Approximate values from a learned model for possibly hypothetical materials (not simulated directly):

With ML-r2SCAN+rVV10, we obtain for BaSrCdN2 (Cmc2_1, #36) an electron effective mass of 0.275 mₑ.
Calculations on HfZn3S2O3 (Amm2, #38) with ML-r2SCAN+rVV10 yield an electron effective mass of 0.39 mₑ.
Calculations on TaMo2O8 (Cm) with ML-r2SCAN+U yield an electron effective mass of 1.56 mₑ.
With ML-r²SCAN, we obtain for Er(NO3)3 (P21/c) an electron effective mass of 4.0 mₑ.
Calculations on Sb3PS3 (P6_3/m, #176) with ML-r2SCAN+rVV10 yield an electron effective mass of 0.271 mₑ.
Calculations on HgBi2WO6 (P-1) with ML-r²SCAN yield an electron effective mass of 0.75 mₑ.
Calculations on BaZnOSe (R3m, #160) with ML-r²SCAN yield an electron effective mass of 0.246 mₑ.
With ML-r²SCAN, we obtain for K2LaReN4 (Pmn2_1, #31) an electron effective mass of 1.87 mₑ.
With ML-r²SCAN, we obtain for RbHAsO3F (P-1, #2) an electron effective mass of 0.59 mₑ.
Calculations on AlSnO3 (Pnma, #62) with ML-r2SCAN+U yield an electron effective mass of 0.76 mₑ.
With ML-r²SCAN, we obtain for Ra3Ga4O9 (R-3) an electron effective mass of 0.34 mₑ.
Calculations on LiZnBe5BO8 (P-42m, #111) with ML-r²SCAN yield an electron effective mass of 0.57 mₑ.
With ML-r2SCAN+U, we obtain for AlCo2Si4W2O15 (C2/c, #15) an electron effective mass of 17.5 mₑ.
Calculations on Rb2LiYP2 (Ibam) with ML-r2SCAN+rVV10 yield an electron effective mass of 0.85 mₑ.
Calculations on SrRe2O4 (I4_1/a, #88) with ML-r²SCAN yield an electron effective mass of 5.0 mₑ.
With ML-r²SCAN, we obtain for Sc2SnTe4 (C2/m, #12) an electron effective mass of 0.45 mₑ.